Properties predicted by machine learning for known or invented materials (not calculations).

Calculations on Mg2PdPt3Ge4 (space group P-4m2) with ML-r²SCAN yield a resistivity–mean free path product along the best axis of 11.5 ×10⁻¹⁶ Ω m².

With ML-r²SCAN, we obtain for CaC2Ge2 (space group P4/nmm) a resistivity–mean free path product along the best axis of 14.3 ×10⁻¹⁶ Ω m².

Calculations on Y3CoAl3Si2 (space group P-62m) with ML-r²SCAN yield a resistivity–mean free path product along the best axis of 25.9 ×10⁻¹⁶ Ω m².

With ML-r²SCAN, we obtain for Y3Cu6Ni2Pt9 (space group P4/mbm) a resistivity–mean free path product along the best axis of 16.0 ×10⁻¹⁶ Ω m².